Surrogate-model predictions

Pt3Sn(111) on Mo2C(110) (ζ-Fe2N structure) was studied in ML-r2SCAN+rVV10 (remark: this method has passed no lab check, and failed one on pairs that react), where its work of separation equals 3.75 J/m².
Within ML-r2SCAN+rVV10, rhombohedral KSmS2(0001) with a D0a Cu3Al(021) overlayer (remark: this method failed a lab check: work of separation) is found to have a work of separation of 0.36 J/m².
face-centered cubic Pt(111) with a cubic LaPd3(111) overlayer was studied in ML-r2SCAN+rVV10, where its work of separation equals 3.43 J/m².
orthorhombic SiSe2(110) with a rhombohedral LiCoO2(10-14) overlayer was studied in ML-r2SCAN+rVV10, where its work of separation equals 0.4 J/m².
Within ML-r2SCAN+rVV10, W2C(111) with a Ti(0001) overlayer (remark: this method has passed no lab check, and failed one on pairs that react) is found to have a work of separation of 5.14 J/m².
Fd-3m NdMg2(110) on P63/mmc Hf2S(0001) was studied in ML-r2SCAN+rVV10, where its work of separation equals 2.59 J/m².
cubic AlAs(100) with an oP10-CrB4(100) overlayer was studied in ML-r2SCAN+rVV10 (remark: this method failed a lab check: work of separation), where its work of separation equals 3.48 J/m².
NaCl-type NaI(100) with a C49 ZrSi2(001) overlayer was studied in ML-r2SCAN+rVV10 (remark: this method failed a lab check: work of separation), where its work of separation equals 0.37 J/m².
Ibam SiSe2(010) on F-43m CdSe(110) was studied in ML-r2SCAN+rVV10, where its work of separation equals 0.21 J/m².
LaOBr(001) with a K(110) overlayer was studied in ML-r2SCAN+rVV10 (remark: this method failed a lab check: a work of adhesion's change between two substrates), where its work of separation equals 0.35 J/m².
Within ML-r2SCAN+rVV10, β-TeO3(01-12) with a β-DyH2(110) overlayer (remark: this method failed a lab check: work of separation) is found to have a work of separation of 5.14 J/m².
PbF2(110) with an AgMg(110) overlayer was studied in ML-r2SCAN+rVV10 (remark: this method failed a lab check: a work of adhesion's change between two substrates), where its work of separation equals 0.81 J/m².